Estimates, from a fitted model

# ML-estimated band gap [electron volts]; ML-estimated melting point T_m [K]; ML-estimated volume per atom [Å³]; ML-estimated bulk modulus K [GPa]; ML-estimated ΔH_f [eV/atom]
CsTi0.63W1.37O6: 3.32 1400 15.38 75 -2.5
Bi2Te0.9O0.1Se2 (R-3m): 0.30 910 29.4 43 -0.28
Ge0.58TePb0.42: 0.47 830 30.2 33 -0.27
Sb1.9As0.1InSe4Br: 1.37 840 27.5 28 -0.42
Bi1.58Sb0.42YO4Cl: 2.21 1400 16.43 76 -2.2
Yb0.98Gd0.02Sb2S4: 1.07 1100 24.2 39 -0.9
Cs2SeBr4F2: 2.48 640 31.9 12 -1.5
Al2La3N5: 2.74 1900 14.72 130 -1.6
NTeCl: 2.57 440 24.5 17 0.09
Al7O12Pr: 6.84 2000 9.64 210 -3.5
EuSiAg2S4: 2.27 1300 21.8 51 -1.0
Ca0.97Ba0.03Mg2N2: 3.18 1700 13.30 100 -1.0
CdNaO3: 3.17 970 13.18 66 -1.1
TbTeIBr2: 1.78 890 34.5 21 -1.4
Sr3P2.91As0.09ClO10: 6.75 1600 14.67 73 -3.1
Mn0.24Zn0.76SiN2: 3.96 1800 10.92 200 -1.0
Cs6Se24SPd3: 1.49 730 31.4 15 -0.52
NaSbP2O6: 3.97 880 14.58 35 -2.2
EuNaSiS4: 1.88 1200 23.1 36 -1.5
Sr2V0.2Ta1.8O7 (Cmc2_1): 3.92 1900 13.71 120 -3.3
MgZnVN3: 2.31 1600 11.86 130 -0.8
MgP2Ge: 2.08 1300 21.9 71 -0.41
Zn0.7Mn0.3S: 3.41 1600 20.5 69 -1.0
ScYK2Te4: 1.88 1500 33.4 30 -1.5